# Approximate values from a learned model for real and hypothetical materials (not calculations)

[ML-DFT-r2SCAN] Hg3Fe5 in I4/mmm, (101) facet: work function = 4.25 eV
[ML-DFT-r2SCAN] Co2FeSn in Fm-3m, (310) surface: work function = 4.26 eV
[ML-DFT-PBEsol] InIr3Ca2 in R-3m, (01-15) facet: work function = 3.68 eV
[ML-DFT-r2SCAN] Ti2CuGe2 in C2/m, (20-1) surface: work function = 4.41 eV
[ML-DFT-r2SCAN] GaHf3O in Cmcm, (150) facet: work function = 3.77 eV
[ML-DFT-r2SCAN] Au5MnMg4 in P4/mmm, (105) facet: work function = 4.15 eV
[ML-DFT-r2SCAN] NiCoTe2 in P-3m1, (0001) surface: work function = 4.64 eV
[ML-DFT-r2SCAN] Re4CrAl3Nd6Ge22 in C2/m, (100) facet: work function = 4.12 eV